# Estimates from a network trained on simulations for materials that may not exist

When Ba₂YAl (Fm3̄m, #225) is calculated with ML-DFT-r2SCAN, the bare Drude plasma energy is 2.37 eV. When TiTa5Mn6 (Cmmm) is calculated with ML-DFT-r2SCAN, the bare Drude plasma energy is 4.67 eV.